Surrogate-model predictions

{"formula": "orthorhombic W2C(010) grown on hexagonal ZrB2(10-11)", "xc": "ML-estimated r²SCAN+rVV10", "work of separation per unit area [J m⁻²]": 4.4}
{"formula": "Pm-3n Mo3Ga(110) on I4/mcm CoSn2(101)", "xc": "ML-estimated r²SCAN+rVV10", "work of separation per unit area [J m⁻²]": 3.3}
{"formula": "tetragonal CoSn2(100) grown on cubic LaZn(111)", "xc": "ML-estimated r²SCAN+rVV10", "work of separation per unit area [J m⁻²]": 2.4}
{"formula": "tetragonal MgF2(101) grown on rosiaite-type PbSb2O6(11-20)", "xc": "ML-estimated r²SCAN+rVV10", "work of separation per unit area [J m⁻²]": 0.8}
{"formula": "P6/mmm HfB2(0001) on Fm-3m Al(111)", "xc": "ML-estimated r²SCAN+rVV10", "work of separation per unit area [J m⁻²]": 3.6}
{"formula": "α-Al(100) grown on trigonal BaZnO2(10-10)", "xc": "ML-estimated r²SCAN+rVV10", "remark": "this method failed a lab check: work of separation", "work of separation per unit area [J m⁻²]": 1.7}
{"formula": "cubic TaIr3(111) grown on cubic TmMg(110)", "xc": "ML-estimated r²SCAN+rVV10", "work of separation per unit area [J m⁻²]": 4}
{"formula": "cubic RbCaF3(110) grown on mullite-type Bi2Al4O9(010)", "xc": "ML-estimated r²SCAN+rVV10", "work of separation per unit area [J m⁻²]": 0.3}
{"formula": "perovskite YScO3(001) grown on perovskite GdScO3(001)", "xc": "ML-estimated r²SCAN+rVV10", "work of separation per unit area [J m⁻²]": 3.6}
{"formula": "cubic Fe(110) grown on hexagonal CdSe(11-20)", "xc": "ML-estimated r²SCAN+rVV10", "remark": "this method failed a lab check: work of separation", "work of separation per unit area [J m⁻²]": 1.5}
{"formula": "orthorhombic Co2Si(100) grown on orthorhombic HfSi2(010)", "xc": "ML-estimated r²SCAN+rVV10", "work of separation per unit area [J m⁻²]": 5.5}
{"formula": "cubic HfRu(100) grown on tetragonal CoSn2(100)", "xc": "ML-estimated r²SCAN+rVV10", "work of separation per unit area [J m⁻²]": 3.4}
{"formula": "cubic KBr(100) grown on cubic CsHgF3(100)", "xc": "ML-estimated r²SCAN+rVV10", "work of separation per unit area [J m⁻²]": 0.9}
{"formula": "hexagonal VP(10-10) grown on cubic CuI(110)", "xc": "ML-estimated r²SCAN+rVV10", "remark": "this method failed a lab check: work of separation", "work of separation per unit area [J m⁻²]": 1}
{"formula": "WC-type MoP(0001) grown on hexagonal ZnO(0001)A", "xc": "ML-estimated r²SCAN+rVV10", "remark": "this method failed a lab check: work of separation", "work of separation per unit area [J m⁻²]": 3.5}
{"formula": "Fd-3m LaNi2(100) on P-3m1 La2O2S(0001)", "xc": "ML-estimated r²SCAN+rVV10", "remark": "this method failed a lab check: work of separation", "work of separation per unit area [J m⁻²]": 1.3}
{"formula": "paraelectric BaAl2O4(0001) grown on trigonal CaI2(0001)", "xc": "ML-estimated r²SCAN+rVV10", "work of separation per unit area [J m⁻²]": 0.2}
{"formula": "trigonal Ti3O(10-10) grown on InSe(0001) [P63/mmc]", "xc": "ML-estimated r²SCAN+rVV10", "remark": "this method failed a lab check: work of separation", "work of separation per unit area [J m⁻²]": 2}
{"formula": "cubic Ir(110) grown on β′-TaRu(110)", "xc": "ML-estimated r²SCAN+rVV10", "work of separation per unit area [J m⁻²]": 6.1}
{"formula": "orthorhombic BaCu2Se2(101) grown on rhombohedral Ge4As2Te7(0001)", "xc": "ML-estimated r²SCAN+rVV10", "work of separation per unit area [J m⁻²]": 0.4}
{"formula": "tetragonal YB4(100) grown on orthorhombic BaBr2(001)", "xc": "ML-estimated r²SCAN+rVV10", "remark": "this method failed a lab check: work of separation", "work of separation per unit area [J m⁻²]": 0.7}
{"formula": "hexagonal Mn5Ge3(10-10) grown on tetragonal AlInAs2(100) [zincblende (110)]", "xc": "ML-estimated r²SCAN+rVV10", "remark": "this method failed a lab check: work of separation", "work of separation per unit area [J m⁻²]": 1.5}
{"formula": "P4/mbm Hf3Si2(110) on Fm-3m Rh(111)", "xc": "ML-estimated r²SCAN+rVV10", "work of separation per unit area [J m⁻²]": 5.4}
{"formula": "cubic V3Si(100) grown on orthorhombic BaAg2(011)", "xc": "ML-estimated r²SCAN+rVV10", "work of separation per unit area [J m⁻²]": 1.9}